Estimated by a model fitted to DFT

Compound & Symmetry & Case & Functional & Result \\
\hline
anatase TiO$_{2}$ & - & defect pair of iron substituting for titanium and yttrium substituting for titanium & ML-estimated HSE06 & pairing energy (positive if bound) for (Fe$_{\mathrm{Ti}}$–Y$_{\mathrm{Ti}}$)′′′ formed from Fe$_{\mathrm{Ti}}$′′ + Y$_{\mathrm{Ti}}$′ -0.11 eV \\
HfO2 & Pca21 & Al on Hf's site next to In on Hf's site & estimated HSE06 & pairing energy (positive if bound) for neutral defects 1.24 eV \\
α-GaN & - & defect pair of hafnium substituting for gallium and indium substituting for gallium & ML-predicted HSE06 & pairing energy (positive if bound) for neutral defects 0.02 eV \\
InGaZnO4 & P2/m & Al on Ga's site next to Y on In's site, an ordered alloy & ML-estimated HSE06 & pairing energy (positive if bound) for (Al$_{\mathrm{Ga}}$–Y$_{\mathrm{In}}$)$^{×}$ formed from Al$_{\mathrm{Ga}}^{×}$ + Y$_{\mathrm{In}}^{×}$ 0.03 eV \\
beta-Ga$_{2}$O$_{3}$ & - & defect pair of indium substituting for gallium and tellurium substituting for oxygen & estimated HSE06 & pairing energy (positive if bound) for (In$_{\mathrm{Ga}}$–Te$_{\mathrm{O}}$)$^{×}$ formed from In$_{\mathrm{Ga}}^{×}$ + Te$_{\mathrm{O}}^{×}$ -0.04 eV \\
θ-Al$_{2}$O$_{3}$ & - & defect pair of lanthanum substituting for aluminum and the chromium interstitial & ML-estimated HSE06 & pairing energy (positive if bound) for (La$_{\mathrm{Al}}$–Cr$_{\mathrm{i}}$)′ formed from La$_{\mathrm{Al}}^{×}$ + Cr$_{\mathrm{i}}$′ 0.61 eV \\
C-type Y$_{2}$O$_{3}$ & - & defect pair of germanium substituting for yttrium and sulfur substituting for oxygen & surrogate HSE06 & pairing energy (positive if bound) for neutral defects 1.29 eV \\
ZB GaAs & - & defect pair of carbon substituting for gallium and the nitrogen interstitial & surrogate HSE06 & pairing energy (positive if bound) for neutral defects 2.25 eV \\